Surrogate-model predictions

ferroelectric orthorhombic HfO2, interstitial Ni with substitutional Ti on the Hf site as its nearest neighbour by ML-HSE06 => E_B (neutral) 0.6 eV
4H-SiC (P63mc), interstitial K and Cl on the C sublattice on neighbouring sites by ML-predicted HSE06 => binding energy (positive if they attract) (Cl_C(-1) + K_i(+1) → Cl_C–K_i(0)) 1.13 eV
alpha-quartz SiO2 (P3221), I_O substitutional defect in the first coordination shell of an empty O lattice site by estimated HSE06 => fixed-charge binding energy for I_O(+1) + v_O(0) → I_O–v_O(+1) 1.04 eV
β-Ga2O3, Ag_Ga-N_O pair by ML-HSE06 (remark: shallow levels aren't counted) => position of the +1/0 level above the VBM 2.12 eV